Surrogate-model predictions

| compound | space group | case | method | remark | result |
|---|---|---|---|---|---|
| HfO2 | - | mobile interstitial Ru carrying total charge +4, monoclinic | ML-predicted r2SCAN | - | kinetic barrier to long-range diffusion 3.19 eV |
| zinc-blende ZnSe | - | interstitially diffusing Lu [+3] | surrogate HSE06 | - | kinetic barrier to long-range diffusion 1.32 eV |
| diamond | - | Si on C's site next to interstitial Co | ML-estimated HSE06 | - | binding energy (positive if they attract) (Si_C(0) + Co_i(-1) → Si_C–Co_i(-1)) 0.75 eV |
| 2H-MoS2 | - | Ga on Mo's site next to N on S's site | estimated HSE06 | - | neutral complex dissociation energy 0.35 eV |
| hafnon (HfSiO4) | - | fluorine atom at an interstitial site paired with a Ni_i interstitial | ML-HSE06 | shallow levels aren't counted | position of the 0/-1 level above the VBM 4.03 eV |
| zinc-blende GaP | - | Sn_Ga-P_i pair | estimated HSE06 | shallow levels aren't counted | ε(+1/0) referenced to the valence band edge 0.7 eV |
| wurtzite AlN | P63mc | first-neighbour pair formed by Nb on the Al sublattice and the Si-on-Al substitution | surrogate HSE06 | - | association energy for Nb_Al(-1) + Si_Al(+1) → Nb_Al–Si_Al(0) 0.76 eV |
| W | Im-3m | O_W-V_W pair, bcc | estimated r2SCAN | - | energy barrier for diffusion (excluding formation) 1.79 eV |
| wurtzite ZnO | P63mc | Cl substituting for O next to P replacing an O atom | ML-estimated HSE06 | shallow levels aren't counted | +1/0 level, VBM-referenced 1.13 eV |
| hexagonal La2O3 | - | nearest-neighbor pair of a F_O substitution and a carbon atom occupying a lanthanum site | surrogate HSE06 | - | binding energy, neutral complex from neutral partners 2.34 eV |
| bulk 2H-WSe2 | - | Co at an interstitial site immediately neighbouring the Be-on-W substitution | ML-predicted HSE06 | - | binding energy for Be_W(-3) + Co_i(0) → Be_W–Co_i(-3) 1.66 eV |
| InP | F-43m | Hf interstitial in charge state 0, zinc-blende | surrogate r2SCAN | - | activation energy for migration 1.33 eV |
| monoclinic ZrO2 | P21/c | Hf on Zr's site next to S on O's site | estimated HSE06 | shallow levels aren't counted | +2/0 transition level relative to the CBM (downward) 3.26 eV |
| zircon, ZrSiO4 | - | B substituting for Si paired with a missing O atom | ML-HSE06 | - | binding energy of the -3 complex -1.23 eV |
| zinc-blende BAs | - | aluminum on the boron site next to a La_B substitution | ML-HSE06 | - | pair binding energy (Al_B(0) + La_B(0) → Al_B–La_B(0)) -0.06 eV |
| α-GaN | - | one Te atom in place of a host N atom directly beside a single Li interstitial | ML-HSE06 | - | binding energy with pair and constituents neutral -0.18 eV |
| cubic Sc2O3 | - | S on O's site next to Ti on Sc's site | ML-HSE06 | - | binding energy (positive if they attract) (S_O(0) + Ti_Sc(+1) → S_O–Ti_Sc(+1)) 0.51 eV |
| α-quartz SiO2 | - | interstitial Fe next to interstitial O | ML-predicted HSE06 | shallow levels aren't counted | charge transition level (0/-1) below the conduction band minimum 3.11 eV |
| rutile GeO2 | P4_2/mnm, #136 | interstitial vanadium atom adjacent to a zinc atom occupying a germanium lattice site | ML-hybrid DFT (HSE06) | shallow levels aren't counted | charge-state transition level (2+/+) referenced to the VBM 0.18 eV |
| 3C-SiC | - | -1 state of vacancy-mediated Cl_C (V_C partner) | ML-estimated r2SCAN | - | kinetic barrier to long-range diffusion 3.97 eV |
| zinc-blende SiGe | - | O at a site normally held by Si in the first coordination shell of a single Na interstitial, an ordered alloy | ML-estimated HSE06 | shallow levels aren't counted | transition level above valence band (0/-1) 0.68 eV |
| bixbyite In2O3 | Ia-3 | Ca on the In sublattice as a nearest neighbour of Ti substituting for In | ML-HSE06 | - | binding energy with pair and constituents neutral 2.56 eV |
| beta-Si3N4 | - | first-neighbour pair formed by the Te_N substitutional defect and a vacant Si site | ML-predicted HSE06 | - | binding energy (positive if they attract) (Te_N(+1) + v_Si(-3) → Te_N–v_Si(-2)) 5.06 eV |
| zinc-blende GaAs | - | Te on As's site next to Zr on Ga's site | surrogate HSE06 | - | binding energy of the complex formed via Te_As(+1) + Zr_Ga(+1) → Te_As–Zr_Ga(+2) -0.34 eV |